Machine-learning estimates, not calculations

Na(110) on MgCO3(10−14) (calcite structure) by surrogate r2SCAN+rVV10 (remark: this method failed a lab check: a work of adhesion's change between two substrates) => work of separation 0.52 J m-2
ScPt(110)/zinc gallate (110) junction by surrogate r2SCAN+rVV10 (remark: this method failed a lab check: work of separation) => work of separation 3 J m-2